Output of a DFT surrogate for materials that may not exist (not simulated directly).

orthorhombic zinc orthogermanate (Pnma) was studied in ML-r2SCAN, quasi-harmonic to first order, where its mean linear thermal expansion at 300 K by r2SCAN equals 3.2 10⁻⁶/K.
A (10-10) slab of hexagonal Pm4HgS2 (P63/mmc) was studied in ML-r2SCAN+rVV10, where its work function equals 3.01 eV.